Machine-learning estimates, not calculations

We ran ML-estimated HSE06 on the V_C-Fe_i complex in diamond and found that its binding energy with pair and constituents neutral is 8.03 eV.
When the P_Si-H_i pair in diamond cubic Si is calculated with ML-predicted HSE06, the stabilization energy of the pair in P_Si(+1) + H_i(-1) → P_Si–H_i(0) is 0.95 eV.
We ran ML-estimated HSE06 on a complex of Mg substituting for Ge and Mg substituting for Ge in diamond-cubic Ge (space group Fd-3m) and found that its binding energy (Fermi level at mid-gap) is -1.01 eV.
When a complex of the Mo_In substitutional defect and the Ta_In substitutional defect at nearest-neighbour separation in bixbyite In2O3 (space group Ia-3) is calculated with ML-predicted HSE06, the binding energy associated with Mo_In(+3) + Ta_In(+2) → Mo_In–Ta_In(+5) is -1.78 eV.
When a nearest-neighbor pair of a N_i interstitial and a Si atom occupying an O site in monoclinic HfO2 is calculated with surrogate HSE06, the binding energy of the pair in charge state +5 is 2.52 eV.
When Cd on Ga's site next to Hf on Ga's site in β-Ga2O3 is calculated with estimated HSE06, the charge-conserving binding energy for Cd_Ga(0) + Hf_Ga(+1) → Cd_Ga–Hf_Ga(+1) is 0.18 eV.
When a nearest-neighbor pair of Si at a Ti site and a C atom occupying an O site in anatase TiO2 (space group I41/amd) is calculated with ML-HSE06, the binding energy, neutral complex from neutral partners is 0.82 eV.
When Ta on In's site next to interstitial Ni in zinc-blende InP (space group F-43m) is calculated with estimated HSE06, the binding energy (positive if they attract) (Ta_In(0) + Ni_i(0) → Ta_In–Ni_i(0)) is 0.28 eV.
We ran ML-HSE06 on the Cu_Si-P_O pair in α-quartz SiO2 (space group P3221) and found that its binding energy with the Fermi level at mid-gap is 4.41 eV.
When the first-neighbour pair formed by Ga substituting for As and Zr on the Ga sublattice in cubic GaAs is calculated with ML-HSE06, the association energy for Ga_As(0) + Zr_Ga(+1) → Ga_As–Zr_Ga(+1) is 0.37 eV.
We ran ML-estimated HSE06 on interstitial Be immediately neighbouring an interstitial Cu atom in 4H-SiC and found that its binding energy with pair and constituents neutral is 0.89 eV.
When substitutional Mg on the Al sublattice next to Mg in place of one Al atom in θ-Al2O3 is calculated with ML-predicted HSE06, the neutral binding energy is 0.42 eV.
When the Te_N-V_N complex in wurtzite AlN (space group P63mc) is calculated with ML-predicted HSE06, the binding energy (positive if they attract) (Te_N(+1) + v_N(+1) → Te_N–v_N(+2)) is 0.35 eV.
When the Nb_Si-V_N pair in beta-Si3N4 is calculated with estimated HSE06, the binding energy (attraction positive) for Nb_Si(+1) + v_N(-1) → Nb_Si–v_N(0) is 3.34 eV.
When an extra, interstitial chlorine atom beside substitutional tin on the gallium sublattice in wurtzite GaN is calculated with surrogate HSE06, the complex binding energy with E_F at the valence band's top is -0.61 eV.
When Li on Ge's site next to interstitial H in quartz-type GeO2 is calculated with surrogate HSE06, the charge-conserving binding energy for Li_Ge(-1) + H_i(+1) → Li_Ge–H_i(0) is 2.33 eV.